ML-r2SCAN meta-GGA predicts that Ba solute in Ir at 550 K has a Gibbs energy of GB segregation of -2.68 eV.
ML-r2SCAN meta-GGA gives As solute in Cu at 750 K a Gibbs energy of GB segregation of -0.59 eV.